Au8 S16 Sc7 Tl1 (R-3m) was studied in ML-r²SCAN+rVV10 and PBEsol+U, where its electronic dielectric constant equals 8.
Cs2 Hg1 Si1 Te4 (C2) was studied in ML-r2SCAN, where its high-frequency dielectric constant ε$_∞$ (r2SCAN) equals 5.5.
Within ML-HSE06, Cu1 O4 Rb2 V1 (C2/c) is found to have an electronic dielectric constant of 3.0.
Within ML-r²SCAN+U and PBEsol+U, Ca1 Cl3 K1 (Cmcm) is found to have an electronic dielectric constant of 2.6.
AlH34C25NO4 (P-1) was studied in ML-HSE06, where its electronic dielectric constant equals 2.6.
Within ML-HSE06, Ag2 Br1 I1 (Fm-3m) is found to have an electronic dielectric constant of 5.2.
Ca2 Sb2 Zn1 (P2$_1$/c) was studied in ML-r2SCAN, where its high-frequency dielectric constant ε$_∞$ (r2SCAN) equals 11.
Lu3 O17 Si4 Y3 (Pmmn) was studied in ML-r2SCAN, where its high-frequency dielectric constant ε$_∞$ (r2SCAN) equals 3.2.
Within ML-r²SCAN+U and HSE06, Co1 Cr2 Hg1 O5 (Fd-3m) is found to have an electronic dielectric constant of 5.4.
Within ML-HSE06, on the structure from r²SCAN, Bi1 La3 O6 (Cmc2$_1$) is found to have an electronic dielectric constant of 4.2.
Within ML-r²SCANh, Bi3 In1 O6 (Cmc2$_1$) is found to have an electronic dielectric constant of 5.5.
Within ML-r²SCAN+U and HSE06, Al1 H2 O6 P2 Rb1 (P6$_3$mc) is found to have an electronic dielectric constant of 2.4.
Within ML-r2SCAN, La1 Li1 O1 Se1 (P4/nmm) is found to have an electronic dielectric constant of 5.1.
Within ML-r2SCAN, Ga2 La1 N3 (Cmc2$_1$) is found to have a high-frequency dielectric constant ε$_∞$ (r2SCAN) of 6.6.
Within ML-HSE06, Ag3 Ge1 In1 O5 (P2$_1$/m) is found to have an electronic dielectric constant of 4.7.
Within ML-r2SCAN, C$_{26}$H$_{20}$N$_4$O$_{18}$Tb$_2$ (P1) is found to have a high-frequency dielectric constant ε$_∞$ (r2SCAN) of 2.9.
Within ML-HSE06, As2 Ba2 Ca1 (Ibam) is found to have an electronic dielectric constant of 7.3.
Within ML-r2SCAN, Sr2Tl3Co3O11 (P-1) is found to have a high-frequency dielectric constant ε$_∞$ (r2SCAN) of 5.8.
Within ML-r2SCAN, Al2 B1 Sb3 (P3m1) is found to have a high-frequency dielectric constant ε$_∞$ (r2SCAN) of 12.
Within ML-HSE06, Be1 Cd2 Se3 (Cc) is found to have an electronic dielectric constant of 6.0.
Within ML-r2SCAN, Bi3 O12 Y5 (P1) is found to have an electronic dielectric constant of 4.4.
Ag2 B1 In1 S4 (I-4) was studied in ML-r2SCAN, where its high-frequency dielectric constant ε$_∞$ (r2SCAN) equals 6.8.
Np1 O6 W1 (I4/m) was studied in ML-HSE06, on the structure from r²SCAN+U, where its electronic dielectric constant equals 4.5.
As2 Mo2 O11 (P1) was studied in ML-r2SCAN, where its high-frequency dielectric constant ε$_∞$ (r2SCAN) equals 4.2.